crystal, symmetry, functional, result
YMg6Ag, "P-6m2, No. 187", ML-r2SCAN meta-GGA, bare plasma frequency ω_pl 3.97 eV
hafnium(IV) telluride, "P-3m1, No. 164", ML-r2SCAN+rVV10, bare plasma frequency ω_pl 1.31 eV
MgZr5Co6, "Immm, No. 71", ML-r2SCAN meta-GGA, bare plasma frequency ω_pl 3.22 eV
ScRe2CoB3, "Cmcm, No. 63", "ML-PBEsol, from the Fermi surface", direction-averaged plasma frequency 2.90 eV
La3MnSi5, "Fdd2, No. 43", ML-r2SCAN meta-GGA, bare plasma frequency ω_pl 1.79 eV
Ni2Pt, "Pm, No. 6", ML-r2SCAN meta-GGA, bare plasma frequency ω_pl 5.47 eV
MoGeAs, "Cm, No. 8", ML-r2SCAN meta-GGA, bare plasma frequency ω_pl 1.20 eV
CaNiAl2, "Cmcm, No. 63", ML-r2SCAN meta-GGA, bare plasma frequency ω_pl 4.67 eV